Read every value below as a machine-learned estimate of what the stated method would give, not as a calculation or measurement. Some random noise has been added.

The value we adopt for the surrogate r2SCAN interfacial segregation energy (energy at the preferred interface site, taking the semiconductor interior as zero) of Ti at an interstitial site at the Li/Si(001) interface (remark: an idealized interface) is -0.4 eV.
When Hf on the Zn sublattice with one Cl atom in an interstitial position as its nearest neighbour in ZnSe is treated with surrogate HSE06, the defect binding energy (pair and separate parts all uncharged, positive means bound) is 3.6 eV.
The table lists the surrogate HSE06 neutral-state binding energy for a defect pair in SiGe with the Pd_Si substitutional defect next to one Sr atom in place of a host Si atom as 0.74 eV.
Within surrogate HSE06, the pair binding energy (energy of the isolated neutral defects minus that of the neutral pair) for the Ru_Sn substitutional defect next to Cr substituting for Sn in SnO (P4/nmm) comes to 1.37 eV.
In the surrogate r2SCAN description of the Pb(111)/ZrO2(-111) (baddeleyite structure) interface after the addition of Al at a coverage of 0.83 ML (remark: not checked against measurements), the relaxed separation energy per unit area is 0.9 J/m².
The defect binding energy (pair and separate parts all uncharged, positive means bound) for one P atom in place of a host O atom with one Na atom in place of a host Mg atom as its nearest neighbour in MgO (Fm-3m), according to surrogate HSE06, is 0.2 eV.
The value we adopt for the surrogate r2SCAN+rVV10 relaxed separation energy per unit area of Re-ended rhenium diboride-type ReB2(0001) coated with Pt(001), with N impurities at 1.3e15 cm⁻² at the boundary (remark: this method has passed no lab check, and failed one on pairs that react) is about 2.3 J/m2.
Surrogate HSE06 puts the binding energy (separated minus paired, all defects neutral) for a single Na atom replacing Hf and the Sc_Hf substitutional defect in adjacent positions in the polar orthorhombic HfO2 lattice at about -0.2 eV.
At the surrogate HSE06 level, the cluster binding energy (isolated neutral vacancy and dopants minus the neutral cluster) for a cluster of one Sb and two In substituted next to a vacancy in Si (Fd-3m) is 4.48 eV.
Turning to Cr at a site normally held by Si as a nearest neighbour of Ag on a host lattice site in silicon, the surrogate HSE06 pair stabilization energy (energy saved by combining two neutral defects into a neutral complex) amounts to 0.6 eV.
System: an extra Mn atom between lattice sites where Ti meets Si(110) (remark: an idealized interface); functional: surrogate r2SCAN; interface segregation energy (lowest-energy interface site minus semiconductor bulk site): -3.12 eV.
What does surrogate HSE06 give for the attachment energy (one extra neutral interstitial joining a neutral cluster, positive if bound) of a single Ta interstitial trapped by the Mg3V cluster in silicon? 2.39 eV.
For the TiN(001)/ilmenite-type ZnTiO3(10-14) interface after the addition of a sheet density of 1.2e15 Cl atoms per cm² (remark: not checked against measurements), the surrogate r2SCAN work of adhesion (energy per area to part the interface into relaxed surfaces, leaving the impurity where the energy is lower) is about 0.1 J/m2.
Our surrogate HSE06 estimate of the interstitial binding energy (relative to the existing neutral cluster and a distant neutral interstitial, positive if bound) for a vacancy with two As on neighbouring lattice sites in Ge after capturing an interstitial F atom is 2.0 eV.
The surrogate HSE06 prediction for the neutral-pair binding energy (positive when the pair is more stable than its separate neutral parts) of Ge containing a single P atom replacing Ge and interstitial W as nearest neighbours is about 0.7 eV.
In surrogate r2SCAN, the minimum segregation energy (interface minus semiconductor interior, at the most favourable site) associated with a single H interstitial at the boundary between SiGe3(001) and a film of amorphous SiO2 (remark: an idealized interface; a learned potential made the glass) is -1.0 eV.
The relaxed work of separation obtained with surrogate r2SCAN+rVV10 for CuAu(101)/monoclinic tungsten trioxide-type WO3(001) with 10.2 atoms/nm² of Si between film and substrate (remark: this method failed a lab check: a work of adhesion's change between two substrates) is 1.23 J/m2.
